Machine-learning estimates, not calculations

I4/mcm W2B(001) on Amm2 BaTiO3(100) | estimated r2SCAN+rVV10 (remark: this method failed a lab check: work of separation) | work of separation: 4 J/m²
monoclinic NbTe₂(201̄) with an orthorhombic Ta₅B₆(010) overlayer | estimated r2SCAN+rVV10 | work of separation: 1.16 J/m²
P63/mmc Er(0001) on P63/mmc Nb2GaC(0001) | estimated r2SCAN+rVV10 | work of separation: 3.57 J/m²
orthorhombic RuGa₂(001) with an orthorhombic CuTe(001) overlayer | estimated r2SCAN+rVV10 (remark: this method failed a lab check: work of separation) | work of separation: 1.05 J/m²